Read every value below as a machine-learned estimate of what the stated method would give, not as a calculation or measurement. Some random noise has been added.

The ML-predicted HSE06 hybrid DFT pair binding energy (positive = bound) for neutral pair from neutral constituents for a Li–Cr defect pair (Li(Zn)–Cr(i)) in cubic ZnS is 3.8 eV.
Based on ML-predicted HSE06 hybrid DFT, the E_b (positive means attraction) for neutral pair from neutral constituents for a S-for-Si substitution neighboring interstitial Ag in zinc-blende SiGe (chemically ordered alloy) is estimated at 1.0 eV.
For the CuZn/Si (111) heterointerface hosting one Zr atom in an interstitial position (remark: an idealized interface), ML-predicted r2SCAN meta-GGA gives the solute segregation energy (energy with the dopant at its preferred interface site less that with it in the semiconductor) as -1.13 eV.
The predicted association energy (positive means attraction) for neutral pair from neutral constituents for Mn on Si's site next to Zr on Si's site in diamond cubic Si (Fd-3m), using ML-predicted HSE06 hybrid DFT, is 1.9 eV.
For the Hf (0001)/Pd₂Si (112̄1) interface with 11.3 S atoms per square nanometre (remark: not checked against measurements), the ML-predicted r2SCAN meta-GGA relaxed work of separation (cost per unit area of detaching the film, with the impurity on the more favourable face) is 0.88 J m-2.
Within ML-predicted HSE06 hybrid DFT, the binding energy (energy cost of separating the pair) for neutral defects for interstitial Cr next to interstitial N in diamond-cubic Ge (Fd-3m) comes to 2.3 eV.
With the ML-predicted r2SCAN meta-GGA functional, the interfacial segregation energy for Sb on the Si sublattice at the plane of contact between Cr₃Si and Si (100) (remark: an idealized interface) works out to about -0.7 eV.
